| crystal | space group | theory | result |
|---|---|---|---|
| LaMo2Cu4 | Immm, No. 71 | ML-r²SCAN | unscreened Drude plasma energy 4.1 eV |
| Cs3Nb2Ag2H2F18 | P2, No. 3 | ML-r2SCAN + spin-orbit coupling | conduction-band spin splitting 0 meV |